# Approximate values from a learned model for materials that may not exist (not simulated directly)

ML-r2SCAN+rVV10 with HSE06 band edges run on film of hexagonal Tb(0001) on monoclinic La2SiO5(010), fit 2 (remark: this method failed a lab check; 4f levels left out) finished: Schottky barrier height for electrons = 1.35 eV
ML-DD-RSH-CAM run on silicon disulfide in Fdd2, No. 43, P-for-Si substitution (remark: further charges may be stable) finished: (0/1-) CTL above the VBM = 3.14 eV